Values estimated by a neural network for known or invented materials

Crystal	Method	Electron injection barrier [eV]
W(110)–Li<sub>2</sub>CO<sub>3</sub>(001) (zabuyelite structure) interface	ML-r2SCAN+rVV10 with HSE06 band edges	3.71